a-SiO<sub>2</sub>/a-HfO<sub>2</sub> heterostructure with a ternary oxide interlayer of 50 cation% Sm and 50 cation% Nb at a cation sheet density of 10.9×10¹⁴ cm⁻²
functional: ML-r2SCAN meta-GGA
remark: a learned potential made the glass; this method failed a lab check; the HfO2 is largely crystalline
threshold voltage shift ΔV<sub>th</sub>: -0.255 V

amorphous SiO<sub>2</sub>/HfO<sub>2</sub> with a mixed-oxide dipole layer (75% Sm, 25% Ga)
functional: ML-r2SCAN meta-GGA
remark: a learned potential made the glass; this method failed a lab check; the HfO2 is largely crystalline
threshold voltage shift ΔV<sub>th</sub>: -0.390 V

amorphous SiO<sub>2</sub>/HfO<sub>2</sub> with a mixed-oxide dipole layer (75% Lu, 25% Ba)
functional: ML-r2SCAN meta-GGA
remark: a learned potential made the glass; this method failed a lab check; the HfO2 is largely crystalline
threshold voltage shift ΔV<sub>th</sub>: -0.580 V

PmO_x-inserted amorphous SiO<sub>2</sub>/HfO<sub>2</sub>
functional: ML-r2SCAN meta-GGA
remark: a learned potential made the glass; this method failed a lab check; the HfO2 is largely crystalline
threshold voltage shift ΔV<sub>th</sub>: -0.546 V

amorphous SiO<sub>2</sub>/HfO<sub>2</sub> with a mixed-oxide dipole layer (75% Ga, 25% V)
functional: ML-r2SCAN meta-GGA
remark: a learned potential made the glass; this method failed a lab check; the HfO2 is largely crystalline
threshold voltage shift ΔV<sub>th</sub>: 0.076 V

amorphous SiO2/HfO2 with an oxide layer of 75% Sr and 25% La
functional: ML-r2SCAN meta-GGA
remark: a learned potential made the glass; this method failed a lab check; the HfO2 is largely crystalline
threshold voltage shift ΔV<sub>th</sub>: -1.059 V

amorphous SiO2/HfO2 with an oxide layer of Tb, at 10.9×10¹⁴ cations/cm²
functional: ML-r2SCAN meta-GGA
remark: a learned potential made the glass; this method failed a lab check; the HfO2 is largely crystalline
threshold voltage shift ΔV<sub>th</sub>: -0.410 V

amorphous SiO<sub>2</sub>/HfO<sub>2</sub> with a mixed-oxide dipole layer (75% Ga, 25% P)
functional: ML-r2SCAN meta-GGA
remark: a learned potential made the glass; this method failed a lab check; the HfO2 is largely crystalline
threshold voltage shift ΔV<sub>th</sub>: -0.002 V

amorphous SiO<sub>2</sub>/HfO<sub>2</sub> with a mixed-oxide dipole layer (50% Ho, 50% Sc)
functional: ML-r2SCAN meta-GGA
remark: a learned potential made the glass; this method failed a lab check; the HfO2 is largely crystalline
threshold voltage shift ΔV<sub>th</sub>: -0.247 V

a-SiO<sub>2</sub>/a-HfO<sub>2</sub> heterostructure with a ternary oxide interlayer of 50 cation% La and 50 cation% Ce at a cation sheet density of 10.9×10¹⁴ cm⁻²
functional: ML-r2SCAN meta-GGA
remark: a learned potential made the glass; this method failed a lab check; the HfO2 is largely crystalline
threshold voltage shift ΔV<sub>th</sub>: -0.543 V

amorphous SiO<sub>2</sub>/HfO<sub>2</sub> with a mixed-oxide dipole layer (75% Sr, 25% W)
functional: ML-r2SCAN meta-GGA
remark: a learned potential made the glass; this method failed a lab check; the HfO2 is largely crystalline
threshold voltage shift ΔV<sub>th</sub>: -0.915 V

amorphous SiO<sub>2</sub>/HfO<sub>2</sub> with a mixed-oxide dipole layer (50% Be, 50% Th)
functional: ML-r2SCAN meta-GGA
remark: a learned potential made the glass; this method failed a lab check; the HfO2 is largely crystalline
threshold voltage shift ΔV<sub>th</sub>: -0.206 V